ML-r²SCAN+rVV10 predicts that melt-quenched amorphous Si24Te54S22 (remark: a learned potential made the glass) has a Young's modulus of 14.8 GPa.